These calculated values have been blurred a little, so none is exact

formula  symmetry  case  theory  remark  result
monoclinic ZrO2  P21/c  one Cl atom in place of a host O atom paired with a vacant O site at nearest-neighbour distance  approximate HSE06  -  charge-conserving binding energy for Cl_O(0) + v_O(0) → Cl_O–v_O(0) 0.49 eV
α-Al2O3  -  C_Al-C_Al complex  approximate HSE06  the host may rearrange around C_Al–C_Al(0); C_Al–C_Al(0) may not be converged  CBM-referenced depth of ε(+2/0) 5.71 eV